Estimated by a model fitted to DFT

| Compound | Method | Remark | Result |
|---|---|---|---|
| trigonal Er2O2Se(01-11) on top of antifluorite K2S(110) | estimated r²SCAN+rVV10 | - | interface separation energy 0.44 J/m2 |
| anti-ThCr2Si2-type Gd2BiO2(101) on top of L21 Co2FeAl(111) | estimated r²SCAN+rVV10 | - | interface separation energy 2.5 J/m2 |
| Zr-terminated Zr2SnC(0001)–Ce(111) interface | estimated r²SCAN+rVV10 | this method has passed no lab check, and failed one on pairs that react | work of interfacial separation per unit area 2.65 J/m2 |
| cubic Ti2C(111) on top of cubic MgPd(100) | estimated r²SCAN+rVV10 | - | interface separation energy 4.17 J/m2 |
| orthorhombic Nb3B4(001) on top of orthorhombic Ca2SnO4(101) | estimated r²SCAN+rVV10 | this method failed a lab check: work of separation | interface separation energy 1.83 J/m2 |
| orthorhombic Bi2GeO5(100) on top of orthorhombic Bi2SiO5(110) | estimated r²SCAN+rVV10 | - | interface separation energy 0.88 J/m2 |
| monoclinic TaSb2(20-1) on top of cubic NaF(100) | estimated r²SCAN+rVV10 | this method failed a lab check: work of separation | interface separation energy 0.24 J/m2 |
| tetragonal Zr9S2(101) on top of orthorhombic Sn2S3(001) | estimated r²SCAN+rVV10 | this method failed a lab check: work of separation | interface separation energy 3.66 J/m2 |
| R-3c Ni3C(10-14) on Pm-3m YbHg(100) | estimated r²SCAN+rVV10 | - | interface separation energy 3.5 J/m2 |
| hexagonal TaB2(0001) on top of tetragonal Mo5Si3(101) | estimated r²SCAN+rVV10 | - | interface separation energy 5.05 J/m2 |
| BaO(110)–Pt(111) interface | estimated r²SCAN+rVV10 | this method failed a lab check: a work of adhesion's change between two substrates | work of interfacial separation per unit area 1.47 J/m2 |
| trigonal Ta2C(0001) on top of MAX-phase Ti2GaN(0001) | estimated r²SCAN+rVV10 | - | interface separation energy 6.12 J/m2 |
| fluorite-type NiSi2(111) on top of orthorhombic Fe3Al2Si4(010) | estimated r²SCAN+rVV10 | - | interface separation energy 2.98 J/m2 |
| Fm-3m ThSe(100) on P4/nmm ZrS(001) | estimated r²SCAN+rVV10 | - | interface separation energy 0.81 J/m2 |
| D0a TaNi3(001) on top of trigonal Ta2C(01-11) | estimated r²SCAN+rVV10 | - | interface separation energy 4.13 J/m2 |
| Ni2Si(210)–Ta(110) interface | estimated r²SCAN+rVV10 | this method has passed no lab check, and failed one on pairs that react | work of interfacial separation per unit area 4.76 J/m2 |
| cubic SrTl(110) on top of rhombohedral KDyS2(10-14) | estimated r²SCAN+rVV10 | this method failed a lab check: work of separation | interface separation energy 0.93 J/m2 |
| Fm-3m Tl2PtCl6(110) on Pm-3m Ca3SnO(110) | estimated r²SCAN+rVV10 | - | interface separation energy 1.82 J/m2 |
| hexagonal CuScO2(11-20) on top of cubic BaO(100) | estimated r²SCAN+rVV10 | - | interface separation energy 1.5 J/m2 |
| Fm-3m Li2Se(111) on R-3m Bi2GeTe4(0001) | estimated r²SCAN+rVV10 | - | interface separation energy 0.29 J/m2 |
| R-3 Pd20Te7(11-20) on P63/mmc Ti(10-10) | estimated r²SCAN+rVV10 | - | interface separation energy 4.31 J/m2 |
| Fm-3m Rh(110) on R-3m PdCoO2(01-12) | estimated r²SCAN+rVV10 | - | interface separation energy 2.66 J/m2 |
| Fm-3m AgCl(110) on Cc Cu2GeSe3(010) | estimated r²SCAN+rVV10 | - | interface separation energy 0.78 J/m2 |
| orthorhombic ZrSi(010) on top of cubic C(100) | estimated r²SCAN+rVV10 | this method failed a lab check: work of separation | interface separation energy 4.92 J/m2 |
| C49 ZrSi2(001) on top of hexagonal NbAu2(10-10) | estimated r²SCAN+rVV10 | - | interface separation energy 3.65 J/m2 |
| Fm-3m Ir(100) on P63/mmc PtSb(10-11) | estimated r²SCAN+rVV10 | - | interface separation energy 3.26 J/m2 |
| P6/mmm ZrB2(10-11) on P6/mmm TaB2(10-11) | estimated r²SCAN+rVV10 | - | interface separation energy 2.95 J/m2 |
| Pm-3m ThTe(110) on Pm-3m SrTiO3(100) | estimated r²SCAN+rVV10 | this method failed a lab check: work of separation | interface separation energy 1.77 J/m2 |
| baddeleyite-type HfO2(001)–Pb(001) interface | estimated r²SCAN+rVV10 | this method failed a lab check: a work of adhesion's change between two substrates | work of interfacial separation per unit area 0.53 J/m2 |
| rhombohedral LaCuO3(11-20) on top of tetragonal CuAu(110) | estimated r²SCAN+rVV10 | - | interface separation energy 1.74 J/m2 |
| cubic TmAu(110) on top of antiperovskite Ti3AlN(110) | estimated r²SCAN+rVV10 | - | interface separation energy 3.11 J/m2 |
| Si-terminated RuSi(111)–RuAl(110) interface | estimated r²SCAN+rVV10 | this method has passed no lab check, and failed one on pairs that react | work of interfacial separation per unit area 3.92 J/m2 |